Properties predicted by machine learning for possibly hypothetical materials (not first-principles results)

1. La2Si2AgSb5O18 (R-3): ML-HSE06 estimated band gap Eg 3.22 eV
2. Al2As6Ba5 (Pbam): ML-HSE06 with spin-orbit coupling estimated band gap Eg 0.63 eV
3. InSb2 (Pnma): ML-HSE06 estimated band gap Eg 0.00 eV
4. Ba2BrP (P3m1): ML-HSE06 estimated band gap Eg 1.98 eV
5. Br2FrTl (R-3m): ML-HSE06 estimated band gap Eg 4.01 eV
6. ordered Sc3AsTe0.5Se1.5 (C2/m): ML-HSE06 estimated band gap Eg 0.00 eV
7. Ba4O5Ra (P63/mmc): ML-HSE06 estimated band gap Eg 3.53 eV
8. O7Sn2V2 (Pbca): ML-HSE06 estimated band gap Eg 2.44 eV
9. BiLiS2 (Fd-3m): an ML model of an optimally tuned hybrid with spin-orbit coupling estimated band gap Eg 1.98 eV
10. CsTmZnTe3 (Cmcm): ML-HSE06 (remark: 4f levels left out) estimated band gap Eg 2.11 eV
11. ordered Mg0.25Zn0.75Ga2Se4 (Cm): ML-HSE06 estimated band gap Eg 1.74 eV
12. As3HfO14Si3 (P1): ML-HSE06 estimated band gap Eg 5.61 eV
13. Cs2NbO9RbV2 (C2/m): ML-G0W0 with spin-orbit coupling estimated band gap Eg 5.32 eV
14. PaRh5S11ScZn (P-1): an ML model of an optimally tuned hybrid with spin-orbit coupling estimated band gap Eg 0.83 eV
15. Ba23TiGe4O32 (Amm2): ML-HSE06 estimated band gap Eg 1.32 eV
16. AsCdCs2F7Pb3 (P21/c): ML-HSE06 estimated band gap Eg 1.65 eV